Learned estimates of DFT results for real and hypothetical materials.

ML-r²SCAN with HSE06 band edges run on tetragonal Zr₂Pt₂GaBi (space group #122), H in an interstitial position (Hᵢ), defect formation energy minimized over growth conditions (remark: further charges may be stable) finished: E_form (EF at midgap) = 1.26 eV
ML-r²SCAN+rVV10 run on triclinic Ca₂ZnSbP (space group #2), temp. 300 K finished: isotopically pure lattice thermal conductivity = 1.78 W/m-K
ML-r²SCAN run on amorphous SiO₂/HfO₂ with a mixed-oxide dipole layer (75% Na, 25% Ti) (remark: a learned potential made the glass; this method failed a lab check; the HfO2 is largely crystalline) finished: Vth shift = -1.326 V
ML-r²SCAN run on Li2AgSiO4 (space group P1) finished: electron band mass = 8.0 mₑ
ML-r²SCAN run on monoclinic V₃Ru₃N₄ (space group #12) finished: incompressibility = 312 GPa
an ML model of a learned potential run on amorphous Al56Si44 oxynitride with 37% N finished: specific mass = 2.84 g/cm3
ML-r²SCAN run on orthorhombic KMg₂AlSe₄ (110) surface (space group #31) finished: ionization potential = 5.13 eV
ML-r²SCAN run on rhombohedral ZrAu₄Ga₂ (space group #166) finished: shear modulus μ = 22.5 GPa